Properties predicted by machine learning:

GaP/In0.25Ga0.75P on In0.375Al0.625As(001)
functional: ML-HSE06 + spin-orbit coupling
remark: this method failed a lab check
electron barrier from the first layer into the second: 0.22 eV